Machine-learning estimates, not calculations

- cubic ZnSe(110) deposited on cubic GaP(100): surrogate r2SCAN+rVV10 work of separation (WoS) 0.61 J/m²